Surrogate-model predictions

formula; method; remark; work of separation [J m⁻²]
Ir(001) on Mo-ended Mo2B(001) (CuAl2 structure); ML-predicted r2SCAN+rVV10; this method has passed no lab check, and failed one on pairs that react; 6.3
Pmmn Ag3Sn(001) on I4/mmm SrGa4(112); ML-predicted r2SCAN+rVV10; -; 1.3